1. Ir$_3$Fe in Pm-3m, No. 221, (Ir_Fe + Fe_Ir) defect complex, charge: 0: ML-r²SCAN antisite pair formation energy (nearby sites) 0.35 eV
2. PdCo$_3$ in P6$_3$/mmc, No. 194, (Co_Pd + Pd_Co) defect complex, charge: 0: ML-r²SCAN antisite pair formation energy (nearby sites) 0.15 eV
3. La6PtAs2 in Pnnm, Pt and As on each other's sites, charge: 0: ML-r²SCAN antisite pair formation energy (nearby sites) 0.54 eV
4. AgCaGe in Imm2, No. 44, (Ge_Ag + Ag_Ge) defect complex, charge: 0: ML-r²SCAN antisite pair formation energy (nearby sites) 0.67 eV
5. Y3NbO7 in C2221, Y and Nb on each other's sites, charge: 0: ML-r²SCAN antisite pair formation energy (nearby sites) 1.35 eV
6. InPt$_3$ in Pm-3m, No. 221, (In_Pt + Pt_In) defect complex, charge: 0: ML-r²SCAN antisite pair formation energy (nearby sites) 1.41 eV
7. Co$_2$Ni$_3$O$_6$ in C2/m, No. 12, (Ni_Co + Co_Ni) defect complex, charge: 0: ML-r²SCAN+U antisite pair formation energy (nearby sites) 0.37 eV
8. lead hafnate (PbHfO$_3$) in Pm-3m, No. 221, (Pb_Hf + Hf_Pb) defect complex, charge: 0: ML-r²SCAN antisite pair formation energy (nearby sites) 3.52 eV
9. Co$_4$Cu$_3$CaO$_{12}$ in Im-3, No. 204, (Co_Cu + Cu_Co) defect complex, charge: 0: ML-r²SCAN+U antisite pair formation energy (nearby sites) 0.45 eV
10. CrSr$_2$SbO$_6$ in C2/m, No. 12, (Cr_Sb + Sb_Cr) defect complex, charge: 0: ML-r²SCAN+U antisite pair formation energy (nearby sites) 1.08 eV
11. Ag3Au5S4 in R-3m, Ag and Au on each other's sites, charge: 0: ML-r²SCAN+rVV10 antisite pair formation energy (nearby sites) 0.26 eV
12. V3S in I-42m, S and V on each other's sites, charge: 0: ML-r²SCAN antisite pair formation energy (nearby sites) 3.01 eV
13. SnHfCuO$_5$ in P1, No. 1, (O_Sn + Sn_O) defect complex, charge: 0: ML-r²SCAN antisite pair formation energy (nearby sites) 8.15 eV
14. InAgSeTe in Cc, No. 9, (Ag_In + In_Ag) defect complex, charge: 0: ML-r²SCAN+rVV10 antisite pair formation energy (nearby sites) 0.93 eV
15. TcMo$_8$S$_{15}$ in P3m1, No. 156, (Mo_Tc + Tc_Mo) defect complex, charge: 0: ML-r²SCAN+rVV10 antisite pair formation energy (nearby sites) 0.05 eV
16. Cu$_6$Nd$_2$Ge$_3$ in P-62m, No. 189, (Ge_Cu + Cu_Ge) defect complex, charge: 0: ML-r²SCAN antisite pair formation energy (nearby sites) 0.87 eV